Estimated by a model fitted to DFT

Compound	Space group	System	Method	Binding energy (positive if they attract) (between neutral defects) [eV]
monoclinic HfO₂	P2₁/c	C_O–Na_Hf center	ML-predicted HSE	7.9